Estimated by a model fitted to DFT

[ML-HSE06] zinc-blende AlAs, H_i defect in the first coordination shell of the Cl_i defect (remark: shallow levels aren't counted): transition level above valence band (0/-2) = 1.82 eV
[ML-estimated HSE06] rutile GeO2, Ga_Ge-Mo_Ge pair (remark: shallow levels aren't counted): +1/0 ionization level above the VBM = 2.68 eV